Estimates for ideal, clean interfaces

film of SrAg5(10-10) on TiO2(100) (P42/mnm) / surrogate r2SCAN+rVV10 (remark: this method failed a lab check: work of separation) / ideal work of separation (W_sep): 1.42 J/m^2